These calculated values have been blurred a little, so none is exact

When C on As's site next to Ga on As's site in zinc-blende GaAs in F-43m is calculated with approximate HSE06 hybrid DFT, the Ec − ε(-/2-) is 0.4 eV.
When N on O's site next to interstitial H in monoclinic HfO2 in P21/c is calculated with approximate HSE06 hybrid DFT, the Ec − ε(0/2-) is 1.27 eV.